Surrogate-model predictions

Calculations on the Sb_Si-Li_i associate in beta-Si3N4 with surrogate hybrid DFT (HSE06) yield an E_bind ((Sb_Si-Li_i)^0 from Sb_Si^1- + Li_i^1+, positive = bound) of 1.27 eV.

With ML-predicted hybrid DFT (HSE06), we obtain for nitrogen at an interstitial site neighboring vanadium at an interstitial site in baddeleyite-type HfO2 an E_bind ((N_i-vanadium_i)^3- from N_i^3- + vanadium_i^0, positive = bound) of 0.61 eV.

With ML-estimated hybrid DFT (HSE06), we obtain for Fe on Hf's site next to Sc on Hf's site in HfZrO4 in Pc (an ordered alloy) an E_bind ((Fe_Hf-Sc_Hf)^2- from Fe_Hf^1- + Sc_Hf^1-, positive = bound) of -0.11 eV.

Calculations on the C_i-H_i associate in 2H-WSe2 in P63/mmc with surrogate hybrid DFT (HSE06) yield an E_bind ((C_i-H_i)^1+ from C_i^0 + H_i^1+, positive = bound) of 1.27 eV.

With ML-hybrid DFT (HSE06), we obtain for the Cd_Zn-N_i associate in wurtzite ZnO in P63mc an E_bind (neutral pair from neutral constituents, positive = bound) of 0.19 eV.

With estimated hybrid DFT (HSE06), we obtain for Te on O's site next to interstitial Cu in cubic Y2O3 in Ia-3 an E_bind ((Te_O-Cu_i)^6+ from Te_O^4+ + Cu_i^2+, positive = bound) of -1.57 eV.

Calculations on the Be_Si-N_i associate in 4H-SiC with ML-predicted hybrid DFT (HSE06) (remark: shallow levels aren't counted) yield a charge-state transition level (1+/0) referenced to the VBM of 0.78 eV.

Calculations on the P_N-Ni_i associate in wurtzite GaN with ML-estimated hybrid DFT (HSE06) yield an E_bind (n-type limit, E_F = E_c, positive = bound) of 0.26 eV.

With ML-estimated hybrid DFT (HSE06), we obtain for iron hopping between interstitial positions in α-quartz GeO2 in P3121 (q = 0) a migration barrier of 0.37 eV.

With ML-predicted hybrid DFT (HSE06), we obtain for Te on O's site next to interstitial Ga in β-Ga2O3 in C2/m an E_bind ((Te_O-Ga_i)^3+ from Te_O^0 + Ga_i^3+, positive = bound) of 0.47 eV.

Calculations on manganese hopping between interstitial positions in tetragonal ZrO2 in P42/nmc (q = +3) with ML-estimated DFT (r2SCAN) yield a migration barrier of 1.93 eV.

Calculations on the Y_Mg-F_i associate in MgO in Fm-3m with surrogate hybrid DFT (HSE06) yield an E_bind (p-type limit, E_F = E_v, positive = bound) of -0.23 eV.

Calculations on Al migration by the interstitial mechanism in InP in F-43m (zinc-blende, charge +1) with ML-predicted hybrid DFT (HSE06) yield a migration barrier of 1.26 eV.

With ML-predicted hybrid DFT (HSE06), we obtain for the W_Be-F_i associate in bromellite (BeO) an E_bind (neutral pair from neutral constituents, positive = bound) of 5.27 eV.

Calculations on the C_N-W_B associate in BN in F-43m with ML-predicted hybrid DFT (HSE06) yield an E_bind ((C_N-W_B)^2+ from C_N^1- + W_B^3+, positive = bound) of 3.45 eV.

With estimated hybrid DFT (HSE06), we obtain for the Sn_Al-Zn_Al associate in wurtzite AlN an E_bind ((Sn_Al-Zn_Al)^0 from Sn_Al^1+ + Zn_Al^1-, positive = bound) of 0.59 eV.

Calculations on oxygen-vacancy-assisted migration of oxygen-site bromine in hexagonal La2O3 in P-3m1 (q = +3) with estimated hybrid DFT (HSE06) yield a migration barrier of 1.69 eV.

Calculations on the Na_Zn-O_In associate in InGaZnO4 in P2/m (modeled as an ordered alloy) with ML-estimated hybrid DFT (HSE06) yield an E_bind (neutral pair from neutral constituents, positive = bound) of 2.56 eV.

With ML-estimated hybrid DFT (HSE06), we obtain for Se on P's site next to interstitial Na in zinc-blende GaP in F-43m an E_bind (neutral pair from neutral constituents, positive = bound) of -0.12 eV.

With ML-estimated hybrid DFT (HSE06), we obtain for the Al_Si-Re_Si associate in alpha-quartz SiO2 in P3221 (remark: shallow levels aren't counted) a charge-state transition level (1−/2−) under the CBM of 0.52 eV.

Calculations on the Mg_Si-Pd_Si associate in diamond cubic Si with estimated hybrid DFT (HSE06) yield an E_bind ((Mg_Si-Pd_Si)^0 from Mg_Si^0 + Pd_Si^0, positive = bound) of 2.17 eV.

With ML-estimated hybrid DFT (HSE06), we obtain for the Si_C-Mn_i associate in diamond (C) an E_bind (E_F = E_v + E_g/2, positive = bound) of 0.47 eV.

With ML-predicted hybrid DFT (HSE06), we obtain for the S_Ge-O_i associate in diamond-cubic Ge in Fd-3m an E_bind (neutral pair from neutral constituents, positive = bound) of 0.62 eV.

Calculations on the Be_In-F_i associate in c-In2O3 with ML-estimated hybrid DFT (HSE06) yield an E_bind (neutral pair from neutral constituents, positive = bound) of 0.97 eV.